ML-r2SCAN gives a (110) slab of Ba6Sr9As5N5 (Pmn21) a valence band maximum below the vacuum level of 2.16 eV.